formula, symmetry, method, shear elastic modulus [GPa]
ZnCu₂SiSe₂S₂, C2, ML-r²SCAN, 35
ordered Na₀.₅Li₀.₅Ga₂SbSe₂, I4̄m2, ML-r2SCAN+rVV10, 22
Zr₂₀Si₁₂B, P2/m, ML-r²SCAN, 92
ordered Mg₀.₂₅Cd₀.₇₅O, P4̄3m, ML-r2SCAN+rVV10, 21